Machine-learning estimates, not calculations

{"compound": "wurtzite AlN", "space_group": "P63mc", "system": "Re-on-Al substitution immediately neighbouring one Hf atom in place of a host Al atom", "method": "ML-estimated HSE06", "complex binding energy for total charge +1 [eV]": 0.44}
{"compound": "cubic diamond (C)", "system": "interstitial vanadium atom paired with substitutional Y", "method": "ML-predicted hybrid DFT (HSE06)", "complex binding energy (energy cost of separating the pair) for (Y_C–vanadium_i)^•• from Y_C^× + vanadium_i^•• [eV]": 2.8}